Te42Se28Ge19P11 glass
functional: ML-r²SCAN with HSE06's shift
remark: a learned potential made the glass; this method failed a lab check
predicted optical band gap Eg from the Tauc plot: 0.9 eV

PtSiO4 (P2/m)
functional: ML-r²SCAN, quasi-harmonic to first order
mean linear thermal expansion coefficient at 300 K from r2SCAN: 5 ppm/°C

a-HfO2/Os3Hf interface
functional: ML-r²SCAN
remark: a learned potential made the glass
ideal work of separation with unrelaxed surfaces: 3.4 J m⁻²

SnNb2O6 (Pbca, #61), temperature: 300
functional: ML-r²SCAN
direction-averaged phonon thermal conductivity of the isotopically pure crystal at 300 K from the Boltzmann transport equation with r2SCAN: 2.0 W/(m K)